Surrogate-model predictions (not simulated directly)

Compound & Theory & Remark & Separation work [J m⁻²] \\
\hline
SnO2(110) covered by Dy2O3(110) & ML-r²SCAN+rVV10 & this method failed a lab check & 1.63 \\